Estimated by a model fitted to DFT

cubic Sc2O3, Sr substituting for Sc adjacent to the H interstitial
functional: estimated HSE06
remark: shallow levels aren't counted
transition level above valence band (+1/0): 0.51 eV

WSe2, Sb on interstitial sites in charge state -1, bulk 2H
functional: ML-estimated HSE06
migration barrier: 1.22 eV

monoclinic HfO2, nearest-neighbour configuration of one Y atom in place of a host Hf atom and Cu occupying one Hf site
functional: ML-predicted HSE06
remark: shallow levels aren't counted
transition level above valence band (-3/-4): 3.45 eV

In0.5Ga0.5As, with In and Ga in alternate (001) planes (the real alloy is mostly random), Cd atom at an interstitial site carrying total charge +2
functional: ML-r2SCAN
migration barrier: 0.72 eV

Si-I, one Se atom in place of a host Si atom in the first coordination shell of the Mn interstitial
functional: surrogate HSE06
remark: shallow levels aren't counted
ε(+1/0) above the valence band maximum: 1.05 eV

InGaZnO4 (space group P2/m), complex of Fe on the Zn site and S on the O site, an ordered alloy
functional: estimated HSE06
complex binding energy, Fe_Zn(+1) + S_O(+4) → Fe_Zn–S_O(+5): -1.23 eV

wurtzite AlN, Si substituting for Al paired with Fe at an interstitial site at nearest-neighbour distance
functional: ML-predicted HSE06
remark: shallow levels aren't counted
ε(+2/+1) referenced to the valence band edge: 2.71 eV

beta-Si3N4, As_N-Ti_Si pair
functional: ML-estimated HSE06
neutral-state association energy: 0.28 eV